Predictions of a model fitted to DFT for real and hypothetical materials.

[ML-r2SCAN+U and HSE06] AlMoO(PO4)2 (#130): ε(0) = 5.48
[ML-DFT-r2SCAN] Ca2PtO4 (#55): ε(0) = 11.1